Output of a DFT surrogate for real and hypothetical materials (not simulated directly).

## orthorhombic Mn₂Pd₅Ga in Cmmm
ML-DFT-r2SCAN results
predicted E_gap: 0.00 eV

## tetragonal La₇In₃GaAgAu in P4₂/nnm
ML-DFT-r2SCAN results
predicted E_gap: 0.00 eV